formula	method	remark	work of adhesion (W_ad) [J/m^2]
two-layer MoOI slab	ML-r²SCAN+rVV10	this method failed a lab check	0.278
two-layer AlSiTe3 slab	ML-r²SCAN+rVV10	this method failed a lab check	0.246
bilayer IrNiTe4	ML-r²SCAN+rVV10	this method failed a lab check	0.747
bilayer ZnSbS3	ML-r²SCAN+rVV10	this method failed a lab check	0.332
bilayer InTe2	ML-r²SCAN+rVV10	this method failed a lab check	0.337
two-layer InTeCl slab	ML-r²SCAN+rVV10	this method failed a lab check	0.211
bilayer ScPS4	ML-r²SCAN+rVV10	this method failed a lab check	0.229
two-layer Hg2As2Se5 slab	ML-r²SCAN+rVV10	this method failed a lab check	0.333